Estimates, from a fitted model

Columns: ML-estimated bulk modulus [GPa]; ML-estimated formation enthalpy per atom [eV per atom]; ML-estimated thermal conductivity [W m⁻¹ K⁻¹]; ML-estimated Debye characteristic temperature [K]
YLuFe4: 108 -0.16 12.6 320
ClEuS: 55 -2.35 1.94 240
Cs0.01Rb0.99CaF3 (cesium rubidium calcium fluoride): 50 -3.74 3.05 370
Zn0.85Fe0.15Se (zinc iron selenide): 60 -0.78 3.65 260
Co4O3 (cobalt oxide): 172 -1.04 7.3 420
S4Sb3 (P63/m, No. 176): 22.3 -0.29 1.19 200
Na3LuC2O7: 59 -2.32 1.58 390
Ca5Os4: 76 0.04 12.5 230
Eu2O5Si: 122 -3.44 4.25 400
In0.539Nb3Te3.75Se0.25: 76 -0.55 1.51 220
Ce0.88Y0.12: 21.6 -0.09 8.2 140
As4PtS11: 17.9 -0.19 4.12 210
Rh3Si2: 217 -0.80 22.6 390
NdZnCuSb12Os4: 103 -0.23 2.12 260
Ba2Ho0.75Y0.25Cu3O6.85: 111 -2.16 4.54 390
ZrNiAg intermetallic: 132 -0.30 18.3 310